Estimates, from a fitted model

For each compound: ML-estimated total thermal conductivity [W/(m K)]; ML-estimated Vickers hardness [gigapascals]; ML-estimated melting point [K]
HgIn2Cs3I7Cl3 | 0.27, 0.68, 655
Mg0.999Y0.001MoO4 | 2.7, 6.1, 1351
yttrium zirconate (Y2Zr2O7) | 2.2, 13, 2538
YNaK2I6 | 0.55, 0.61, 842
Ca0.52Sr0.48F2 | 4.4, 1.6, 1547
BaP4Pt2 | 4.7, 6.3, 1507
Ba3Hf3V8O29 | 2.6, 4.6, 1614
TiMnSb | 9, 5.1, 1583
In0.85Ga0.15Sb | 5.4, 2.8, 812
NbBa2S4 | 0.9, 2.2, 1737
LiY0.6Lu0.4F4 | 4.3, 2.6, 1134
ScLiTe2 | 1.6, 1.7, 1469
Co0.6Fe0.4As | 4.8, 7.5, 1248
Br3N | 1.3, 0.56, 249
Sr15SiGe2N14 | 1.9, 5.4, 1536
LaSb2Sn2 | 12, 2.5, 1175
TlAs0.3P0.7O2 (P21/c) | 1.2, 2.1, 894
Cu2S2Pb | 0.65, 1.3, 1086
Na5CsTe3 (P42/mnm) | 1.2, 0.72, 1112
Ti3Ca6H2O13 | 2.5, 6.1, 1677
MnO3F | 2.4, 2.0, 381
Co3SiPdF15 | 2.2, 4.1, 728
HgK2Cs2SbCl9 | 0.31, 0.58, 643
CdN | 7.8, 3.7, 1018